These calculated values have been blurred a little, so none is exact

compound  space group  system  theory  result
monoclinic ZrO2  -  oxygen vacancy paired with the oxygen vacancy  approximate HSE06  transition level for +1/0 relative to the VBM 4.07 eV
HfO2  Pca21  complex of a Sc_Hf substitution and Ta in place of one Hf atom  approximate HSE06  transition level above valence band (0/-1) 4.78 eV